Values estimated by a neural network for materials that may not exist (not simulated directly).

YTlTe3 (Ama2) was studied in ML-r2SCAN and r2SCAN+rVV10, where its static k value equals 20. FeCo2CuPt2 (P-3m1, trigonal) was studied in ML-r2SCAN meta-GGA, where its G-modulus equals 80 GPa. crystalline MnNb on amorphous HfO2 with 2 O/nm² between them was studied in ML-r2SCAN meta-GGA (remark: a learned potential made the glass; this method failed a lab check), where its effective workfunction Φ_eff equals 3.9 eV. Within ML-r2SCAN+rVV10 with HSE06 band edges, Pm-3m AuZn(110) on P-3m1 SnS2(0001), fit 2 (remark: this method failed a lab check) is found to have an n-SBH of 0.3 eV.